Properties predicted by machine learning for known or invented materials (not calculations).

With ML-r2SCAN, we obtain for the (110) face of CoLaB3O7 (P-1) (from the bulk band edges) an IP of 5.82 eV.
Calculations on the (130) face of YBO2Se (Cmc2_1) (from the bulk band edges) with ML-r2SCAN yield an IP of 5.63 eV.
Calculations on the (001) face of VAlBeO4 (Pnma) (from the bulk band edges) with ML-HSE06 yield an IP of 5.91 eV.
With ML-HSE06, we obtain for the (111) face of monoclinic WCdSr2O6 (from the bulk band edges) an IP of 7.25 eV.
With ML-HSE06, we obtain for the (11-23) face of Be7Mg2P10 (R-3) (from the bulk band edges) an IP of 5.20 eV.
Calculations on the (102) face of Pb4CaSe5 (I4/mmm) (from the bulk band edges) with ML-r2SCAN yield an IP of 4.45 eV.
Calculations on the (010) surface of CaSn2O3 (Pcca) (from the bulk band edges) with ML-r2SCAN+rVV10 yield an IP of 5.42 eV.
With ML-r2SCAN, we obtain for the (13-41) surface of Y6IrO12 (R-3) (from the bulk band edges) an IP of 5.80 eV.